Within ML-r²SCAN, Cr2TaTe8 [C2/m, No. 12] is found to have a predicted electronic band gap of 0.0 eV.
Within ML-r²SCAN+rVV10, LaNa3O3 [R-3, No. 148] is found to have a predicted electronic band gap of 3.4 eV.
Zr3YN4 [P63/mmc, No. 194] was studied in ML-r²SCAN, where its predicted electronic band gap equals 0.0 eV.
Pm4TlSe3 [I4/mmm, No. 139] was studied in ML-r²SCAN+rVV10 (remark: 4f levels left out), where its predicted electronic band gap equals 0.0 eV.
Ag5Cu3 [P4mm, No. 99] was studied in ML-r²SCAN, where its predicted electronic band gap equals 0.0 eV.
NpCl2F5 [P-1, No. 2] was studied in ML-r²SCAN+rVV10, where its predicted electronic band gap equals 0.4 eV.
CuGa4Mn6Zr5Hf3 [C2/m, No. 12] was studied in ML-r²SCAN, where its predicted electronic band gap equals 0.0 eV.
Within ML-r²SCAN, Li6Pb8Mg2NF23 [I4/mmm] is found to have a predicted electronic band gap of 2.6 eV.
Ag3V2P3O12 [P21/c, No. 14] was studied in ML-r²SCAN+U, where its predicted electronic band gap equals 1.3 eV.
Within ML-r²SCAN, Bi4Nb3Li9Te12Se6 [P-1, No. 2] is found to have a predicted electronic band gap of 0.9 eV.
Cu4Pt3Zr2 [Fmmm, No. 69] was studied in ML-r²SCAN, where its predicted electronic band gap equals 0.0 eV.
NiMg7Pr24 [P4/mmm, No. 123] was studied in ML-r²SCAN (remark: 4f levels left out), where its predicted electronic band gap equals 0.0 eV.